Estimated by a model fitted to DFT

ML-estimated HSE06 run on monoclinic HfO2 [P21/c], single I atom replacing O and an interstitial O atom on neighbouring sites (remark: shallow levels aren't counted) finished: ε(+7/+5) − E_V = 0.29 eV